Calculated results with some random noise added

- m-HfO₂, Zr_Hf-La_Hf complex: approximate HSE association energy (neutral pair from neutral constituents, energy cost of separating the pair) -0.02 eV